{"compound": "V2SiTe4", "space_group": "P-1", "method": "ML-r2SCAN+rVV10", "minimum lattice thermal conductivity κ_min [W/(m·K)]": 0.473}
{"compound": "CrAu6In", "space_group": "P4/mmm", "method": "ML-r2SCAN", "remark": "probably metallic, and in good metals electrons carry most of the heat", "minimum lattice thermal conductivity κ_min [W/(m·K)]": 0.449}